Machine-learning estimates, not calculations

Calculations on Pm-3m CoGa(110) on R-3m Ba2PCl(01-12) with estimated r2SCAN+rVV10 (remark: this method failed a lab check: work of separation) yield a work of separation of 0.6 J/m².

Calculations on Pm-3m ScRh3(110) on Fm-3m Pb(110) with estimated r2SCAN+rVV10 yield a work of separation of 2.9 J/m².

Calculations on Ir₃Si(101) deposited on InSe(0001) (P6₃/mmc) with estimated r2SCAN+rVV10 (remark: this method failed a lab check: work of separation) yield a work of separation of 1 J/m².

With estimated r2SCAN+rVV10, we obtain for TaTe₂(201̄) deposited on NbIr(101) a work of separation of 1.5 J/m².

With estimated r2SCAN+rVV10, we obtain for CdTe(100) deposited on Sr₄P₂O(001) a work of separation of 0.8 J/m².

Calculations on Ru₂Si(010) deposited on Hf₃Te₂(001) with estimated r2SCAN+rVV10 yield a work of separation of 1.2 J/m².

With estimated r2SCAN+rVV10, we obtain for P-3m1 Ti2O(0001) on Pnma SrCaSi(100) (remark: this method failed a lab check: work of separation) a work of separation of 1.4 J/m².

With estimated r2SCAN+rVV10, we obtain for Fe₂B(101) deposited on NbO(110) a work of separation of 2.3 J/m².

With estimated r2SCAN+rVV10, we obtain for Zr₂InN(0001) deposited on Li(111) a work of separation of 1.9 J/m².

Calculations on ZrB₂(0001) deposited on GaSe(0001) (P6₃/mmc) with estimated r2SCAN+rVV10 (remark: this method failed a lab check: work of separation) yield a work of separation of 1.7 J/m².

With estimated r2SCAN+rVV10, we obtain for Fd-3m Ge(100) on Fm-3m K2Te(110) a work of separation of 0.7 J/m².

Calculations on AgAlO₂(101̄0) deposited on Ba₂ZrO₄(001) with estimated r2SCAN+rVV10 yield a work of separation of 0.6 J/m².

Calculations on Pd₃Te₂(010) deposited on KLuS₂(101̄1) with estimated r2SCAN+rVV10 (remark: this method failed a lab check: work of separation) yield a work of separation of 0.8 J/m².

Calculations on Ni₃Sn₄(001) deposited on YAg(110) with estimated r2SCAN+rVV10 yield a work of separation of 2.4 J/m².

Calculations on I4/mmm Ca4Bi2O(001) on F-43m ZnSe(110) with estimated r2SCAN+rVV10 yield a work of separation of 0.4 J/m².

With estimated r2SCAN+rVV10, we obtain for InI(010) deposited on PbS(100) a work of separation of 0.4 J/m².